Machine-learning estimates for real and hypothetical materials

formula & symmetry & functional & remark & result \\
\hline
monolayer InSe on Ru(11-20) & - & ML-r²SCAN+rVV10 with HSE06 band edges & this method failed a lab check & electron injection barrier 1.03 eV \\
KLi2GaF6 & R3 & ML-DFT (r2SCAN) & - & estimated energy gap 7.46 eV \\
Si0.21Sb0.1Se0.69 glass & - & ML-r²SCAN+rVV10 & a learned potential made the glass & ΔE_f -0.30 eV per atom \\
non-crystalline Fe0.81Si0.09B0.1 & - & ML-DFT (r2SCAN) & a learned potential made the glass & mass density (ρ) 7.20 g cm⁻³ \\
V3Pt/AlP(001) & - & ML-DFT (r2SCAN) & - & interface energy E_int 1.00 J m⁻² \\
Zr0.25Ti0.25As0.39S0.11 glass & - & ML-r²SCAN+rVV10 & a learned potential made the glass & mass density (ρ) 5.55 g cm⁻³ \\
amorphous In42Zn34Sn24 oxide & - & ML-r²SCAN+rVV10 & a learned potential made the glass & mass density (ρ) 6.50 g cm⁻³ \\
In0.875Al0.125P/Hg0.625Zn0.1875Mg0.1875S on InP(001) & - & ML-HSE06 + SOC & this method failed a lab check & valence band offset (In0.875Al0.125P relative to Hg0.625Zn0.1875Mg0.1875S) 0.40 eV \\